Machine-learning estimates, not calculations

cubic BN, Zn atom occupying a B site beside a C_B substitution / estimated HSE06 (remark: shallow levels aren't counted) / 0/-2 level below the conduction band minimum: 0.2 eV
rock-salt ZrN, Pt on Zr moving with a neighbouring V_Zr / estimated r2SCAN / migration energy: 3.68 eV
monoclinic HfO2 (space group P21/c), interstitial Be beside substitutional Si on the Hf sublattice / estimated HSE06 (remark: shallow levels aren't counted) / thermodynamic charge transition level (-1/-2) from the valence band: 5.24 eV
InGaZnO4 (space group P2/m), B_Ga-B_In pair, an ordered alloy / estimated HSE06 (remark: shallow levels aren't counted) / ε(+2/+1) − E_V: 0.26 eV